Estimates, from a fitted model

# ML-estimated bandgap [eV]; ML-estimated volume modulus [GPa]; ML-estimated fusion temperature [kelvin]; ML-estimated thermal conductivity [W/(m K)]; ML-estimated average atomic volume [Å³ per atom]
Sr2MnOsO6: 0.57, 158, 1741, 2.46, 12.54
SnIn2O4: 2.64, 108, 1474, 3.09, 14.19
Tl2In0.85Cs0.15GaSe4: 1.63, 24.9, 998, 0.426, 27.8
Te3P4: 1.22, 19.6, 644, 2.18, 26.4
Pb0.9Sn0.1O2: 1.68, 150, 1333, 8.9, 13.54
NaNb2P0.16As0.84S10: 1.77, 23.5, 903, 1.36, 23.1
CaZrO0.56S2.44: 2.43, 82, 1667, 2.00, 19.91
O0.95I0.05: 2.85, 10.5, 271, 1.81, 15.11
CsLa(TeO3)2: 3.72, 33.6, 1224, 1.07, 19.15
Nd(CuI)3: 1.83, 32.2, 1002, 0.73, 27.0
Li2ZnSnO4: 4.00, 98, 1640, 6.3, 10.87
Mg0.9Sn0.1O: 5.93, 144, 2266, 6.2, 9.98
LaZn0.12Cd2.88P3: 0.79, 61, 1298, 2.18, 23.7
Cd3NaVO6: 2.90, 89, 1307, 1.82, 13.46
ScHgPdSe3 (Cmcm, orthorhombic): 0.98, 59, 1204, 0.84, 22.4
KSZrN: 2.52, 82, 1719, 4.24, 18.80
CdTe0.79S0.21: 1.46, 45.8, 1321, 1.90, 31.4
K2Ca3Sn2S8: 2.70, 28.9, 1231, 1.48, 26.7
AgSe: 0.82, 40.8, 867, 2.35, 22.7
Cs3Sb0.34Bi1.66Br9: 2.51, 12.8, 964, 0.232, 38.4
YTiO0.06S2.94: 0.58, 84, 1704, 1.19, 19.38
RbV(AgSe2)2: 1.24, 22.3, 934, 0.454, 27.5
YAgSeO: 2.22, 80, 1667, 1.73, 18.02
gadolinium disulfide: 1.95, 86, 1835, 2.13, 20.7